# A fitted model's guesses

ML-r2SCAN+rVV10 predicts that tetragonal Rb₂LiSbS₄ [No. 121] has a me* of 0.84 m0.
ML-r2SCAN and r2SCAN+rVV10 predicts that orthorhombic Y₂Te₂S [No. 72] has a static dielectric constant of 19.8.
ML-r²SCAN gives hexagonal MgTa₄O₁₁ [No. 182] a direction-averaged coefficient of linear thermal expansion (CLTE) at 300 K of 4.9 ppm/°C.
ML-r²SCAN predicts that tetragonal KLiNbOF₅ [No. 129] has a static dielectric constant of 6.39.
ML-r2SCAN+rVV10 predicts that monoclinic Tl₂ScF₅ [No. 15] has a rigidity modulus of 13.1 GPa.
ML-PBEsol gives tetragonal ThMn₂Si₂ [No. 139] an intrinsic resistivity at 300 K of 80 micro-ohm cm.
ML-r2SCANh gives Ba3Ti2O7 [I4/mmm] an ion-clamped dielectric constant of 4.87.
an ML model of a dielectric-dependent hybrid+SOC gives the junction between β-Al₁.₂₅In₀.₅Ga₀.₂₅O₃ and β-AlₓIn₁₋ₓGaO₃ (x = 0.5), pseudomorphic on β-Al₀.₂₅Ga₁.₇₅O₃(010) (remark: this method failed a lab check) a ΔEv (first layer relative to the second layer) of -0.35 eV.
an ML model of a dielectric-dependent hybrid+SOC gives the junction between PbZrₓTi₁₋ₓO₃ (x = 0.5) and YₓBi₁₋ₓGaO₃ (x = 0.5), pseudomorphic on NaNbO₃(001) (remark: this method failed a lab check) a ΔEv (first layer relative to the second layer) of 0.11 eV.
ML-r²SCAN gives the Zr₃Ba/amorphous HfO₂ interface (remark: a learned potential made the glass) an unrelaxed Wad of 2.48 J m-2.
ML-r2SCAN+rVV10 with HSE06 band edges predicts that ZrSe₃ monolayer on an In(101) electrode (remark: this method failed a lab check) has an n-type SBH of 0.36 eV.
ML-r²SCAN gives monoclinic Mg₁₇PdZn₁₁ [No. 8] a predicted electronic band gap of 0.00 eV.
ML-r2SCAN+U gives orthorhombic BiZnReO₆ [No. 18] (for T = 300 K) a κ_lat without phonon-isotope scattering of 1.27 W/mK.
ML-HSE06+SOC predicts that the junction between GaAs₁₋ₓSbₓ (x = 0.6875) and AlSb, pseudomorphic on GaAs(001) (remark: this method failed a lab check) has a ΔEv (first layer relative to the second layer) of 0.18 eV.
ML-r²SCAN predicts that the (Si_Os + Os_Si) defect complex in monoclinic Y₅Os₄Si₁₄ [No. 14] (charge: 0) has a formation energy of a pair of neighbouring anti-site defects of 2.10 eV.
ML-HSE06 predicts that a nitrogen dopant on a sulfur site in trigonal Li₄P₂S₆ (lithium hexathiohypodiphosphate) [No. 164] (remark: further charges may be stable) has a (0/-) defect level above the top of the valence band of 0.61 eV.